{"compound": "NaBaYSi2O7", "space_group": "P2_1/c, monoclinic", "method": "ML-r²SCAN with spin–orbit coupling", "conduction-band spin splitting Δc [meV]": 0.0}